We used a machine-learned model to estimate what the named method would give for every value below; these are not calculations or measurements. Some random noise has been added.

The E<sub>b</sub> for neutral pair from neutral constituents (positive = bound) that estimated HSE06 assigns to the Ru<sub>Si</sub>-Na<sub>Si</sub> complex in Si-I is about 1.39 eV.
Density functional theory with estimated r2SCAN puts the segregation energy (negative when the best interface site is more stable than a site inside the semiconductor) for Be occupying one Si site located at the SiGe(100)/V5Si3 boundary (remark: an idealized interface) at -1.0 eV.
Estimated r2SCAN puts the best-site segregation energy for Te at a site normally held by Si at the junction of ZrC and Si(110) (remark: an idealized interface) at about -1.7 eV.
We consider Al at an interstitial site at the interface between NbGe2 and Si(111) (remark: an idealized interface), for which the estimated r2SCAN segregation energy per dopant atom is -2.8 eV.
As for the (Cl_N–Vac_N) defect complex in wurtzite AlN, the complex binding energy (neutral pair from neutral constituents, positive means attraction) with estimated HSE06 comes out at 1.8 eV.
In the case of Ti(0001) on AlF3(10-10) with 2.5e14 atoms/cm² of S between them (remark: not checked against measurements), the relaxed interfacial work of separation from estimated r2SCAN is 1.1 J m⁻².
Using estimated HSE06, we find that the binding energy Eb (positive means attraction) for neutral defects for B(i)–Ru(i) in diamond-cubic Ge (Fd-3m, #227) is 2.16 eV.
Question: For P occupying one Ge site in the interfacial region of a-Ho0.7Si0.3O1.41N0.16/Ge(100) (remark: an idealized interface; a learned potential made the glass), what is the interfacial segregation energy (energy at the preferred interface site, taking the semiconductor interior as zero) in estimated r2SCAN? Answer: -1.9 eV.
Estimated complex binding energy (neutral defects, positive if bound) for a complex of a vacancy on the O sublattice and a Cd-for-Zr substitution in baddeleyite (O$_{2}$Zr) (estimated HSE06): 5.85 eV.
Applied to Ni substituting for Ge paired with interstitial Cu in zinc-blende SiGe (#216, ordered alloy structure), estimated HSE06 gives the binding energy (neutral defects, isolated defects minus complex) as 1.49 eV.
In estimated r2SCAN, the solute segregation energy (energy with the dopant at its preferred interface site less that with it in the semiconductor) associated with the Hf5Ge3 (Mn5Si3 type)/SiGe(100) heterointerface hosting substitutional B (remark: an idealized interface) is -0.9 eV.
We report the estimated HSE06 binding energy for neutral pair from neutral constituents (energy released on pairing) for a pair made of the Li interstitial and C replacing N in hexagonal BN as 4.0 eV.
